Surrogate-model predictions

crystal; theory; remark; result
WSi2(110) (molybdenum disilicide structure) with a Sr(111) overlayer; ML-estimated r2SCAN+rVV10; this method has passed no lab check, and failed one on pairs that react; interface separation energy 1.82 J m-2
film of Mo3Ge(110) [Pm-3n] on Lu2O3(110) [Ia-3]; ML-estimated r2SCAN+rVV10; this method failed a lab check: work of separation; work of separation per unit area 2.26 J m-2
film of MoP(10-10) [P-6m2] on NaBr(100) [Fm-3m]; ML-estimated r2SCAN+rVV10; this method failed a lab check: work of separation; work of separation per unit area 0.23 J m-2
film of SrNb4O6(001) [P4/mmm] on Ag2BaS2(10-11) [P-3m1]; ML-estimated r2SCAN+rVV10; this method failed a lab check: work of separation; work of separation per unit area 1.16 J m-2
P-3m1 Ni2In3(0001) on Fm-3m ScB12(100); ML-estimated r2SCAN+rVV10; -; work of separation per unit area 2.35 J m-2
P63mc ZnO(11-20) on Pnma GdScO3(001); ML-estimated r2SCAN+rVV10; -; work of separation per unit area 1.79 J m-2
film of CoSn2(100) [I4/mcm] on NdAlO3(0001) [R-3c]; ML-estimated r2SCAN+rVV10; this method failed a lab check: work of separation; work of separation per unit area 0.62 J m-2
film of Li2AgSb(110) [F-43m] on BeO(11-20) [P63mc]; ML-estimated r2SCAN+rVV10; -; work of separation per unit area 0.56 J m-2
film of In(110) [I4/mmm] on Ag2SeO4(011) [Fddd]; ML-estimated r2SCAN+rVV10; this method failed a lab check: work of separation; work of separation per unit area 1.1 J m-2
film of Ni2Si(100) [Pnma] on Cr2AlC(0001) [P63/mmc]; ML-estimated r2SCAN+rVV10; -; work of separation per unit area 4.59 J m-2
film of Ni2In3(10-10) [P-3m1] on YRh2(110) [Fd-3m]; ML-estimated r2SCAN+rVV10; -; work of separation per unit area 3.19 J m-2
film of Cu3Al(100) [Pmmn] on LiTl(100) [Pm-3m]; ML-estimated r2SCAN+rVV10; -; work of separation per unit area 1.65 J m-2
Pbam Ru5Si3(010) on Fm-3m Li2Te(111); ML-estimated r2SCAN+rVV10; this method failed a lab check: work of separation; work of separation per unit area 1.27 J m-2
film of Pd3B(110) [Pnma] on HgIn(01-12) [R-3m]; ML-estimated r2SCAN+rVV10; -; work of separation per unit area 2.23 J m-2
film of ScB2(11-20) [P6/mmm] on FePt(001) [P4/mmm]; ML-estimated r2SCAN+rVV10; -; work of separation per unit area 4.2 J m-2
I-42m Cu2ZnGeSe4(101) on Fd-3m Si(100); ML-estimated r2SCAN+rVV10; -; work of separation per unit area 1.52 J m-2